Estimates, from a fitted model

For each compound: ML-estimated polycrystalline Young's modulus [GPa]; ML-estimated incompressibility [GPa]
Sc0.5Yb1.5Si2O7 = 195, 156
Ti0.9Co0.1C = 453, 250
Sc0.39Yb1.61Si2O7 = 193, 154
VGa2 = 185, 110
Zr0.98Hf0.02B (Pm-3m) = 291, 168
Zr0.2Ti0.8C = 432, 233
Sm3NbO7 = 184, 131
Ti3Si0.64Ge0.36C2 (P63/mmc) = 323, 174
Si0.08Al0.72Co6.32W0.88 = 266, 212
Mn2Rh = 189, 132
Zr3P2 = 185, 142
NaB5O8 = 61, 38.2
Sb0.92Co2Rh0.08 = 142, 142
CdCu3H6Br2O6 (R-3m) = 52, 44.5
Sm2MgSc2O7 (I4/mmm) = 214, 160
ZrC0.1386S0.0014N0.77 = 385, 233
CaTi2CuSnGe2 = 134, 95
Ta0.41Fe0.59 = 273, 236
Ta1.41Ti6.59O0.02 = 112, 112
Pt1.6Rh2.4 (Fm-3m) = 303, 272
Pd3Sb4 = 93, 98
Ti6AlSnC4 = 289, 163
W2.06Fe0.94 = 332, 305
Si2Te0.03N2O0.97 = 219, 134